Surrogate-model predictions

compound, case, functional, result
monoclinic HfO2, In_Hf-Nb_Hf pair, estimated HSE, pairing energy for neutral defects (energy cost of separating the pair) 3.52 eV
cubic BN, Be_B-F_N pair, ML-estimated HSE, pairing energy for neutral defects (energy cost of separating the pair) 5.54 eV
beta-Ga2O3, Ge_Ga-N_i pair, ML-predicted HSE, pairing energy for Ge_Ga^{+} + N_i^{0} ⇌ (Ge_Ga–N_i)^{+} (energy cost of separating the pair) -0.02 eV
monoclinic ZrO2, Be_Zr-S_O pair, surrogate HSE, pairing energy for Be_Zr^{0} + S_O^{2+} ⇌ (Be_Zr–S_O)^{2+} (energy cost of separating the pair) 4.75 eV